Estimates, from a fitted model

# ML-estimated forbidden gap [eV]; ML-estimated bulk modulus B [GPa]; ML-estimated melting point [K]; ML-estimated volume per atom [Å^3]
SbBrO 3.0, 25.0, 660, 23
KTc2SeBr9Cl2 1.5, 11.5, 500, 31
cubic Y$_{1.84}$Nd$_{0.16}$O$_3$ (yttrium neodymium oxide) (Ia$\bar{3}$) 5.6, 146, 2600, 15.1
Tm2W3O12 3.9, 72, 1500, 14.1
Cs$_3$Sb$_2$Cl$_{8.1}$Br$_{0.9}$ 2.8, 14.5, 850, 34
Sr$_2$MnCu$_2$S$_2$O$_2$ 1.9, 76, 1500, 15.9
HgSc2O0.08S3.92 1.7, 84, 1600, 22
trigonal Y$_2$SeO$_2$ (P$\bar{3}$m1) 3.7, 114, 2400, 17.2
ZnNa$_2$C$_4$N$_4$ 6.8, 16.8, 450, 19.3
MnGeAs$_2$ 0.9, 57, 1000, 22
FeH$_2$ (iron hydride) 2.4, 117, 900, 6.2
CdSbBrO$_2$ 3.0, 45.2, 1000, 19.1
HgSc2S4 (I-4) 1.7, 81, 1600, 22
AlTlS$_2$ (aluminum thallium sulfide) 2.7, 33.2, 1100, 24
MgKAsS$_4$ 2.7, 21.1, 870, 25
RbEuW1.7Te0.3O8 3.7, 91, 1500, 14.3
LaFeS3 (Pna21) 0.59, 73, 1500, 21
KGe5LaO12 4.7, 91, 1500, 14.0
K9ScV4Se2O20 3.3, 35.7, 1100, 16.4
Zn0.4Mn0.6Ga2Se4 2.4, 46.5, 1300, 24
Li$_{0.9}$Na$_{1.1}$Ga$_2$GeS$_6$ 3.5, 30.2, 1000, 22
AgCaTeF 2.5, 57, 1300, 21
tetragonal Sm$_4$Si$_2$Se$_3$O$_7$ (I4$_1$/amd) 3.0, 112, 1900, 15.9
PbZr$_{0.37}$Ti$_{0.63}$O$_3$ (lead zirconium titanium oxide) 3.7, 85, 1400, 13.4